Formula, Symmetry, Functional, Result
Be4SnPbO8, No. 74, ML-DFT-r2SCAN, formation energy -2.17 eV per atom
zinc-blende LiCl, -, ML-r2SCAN+rVV10, shear modulus 8.7 GPa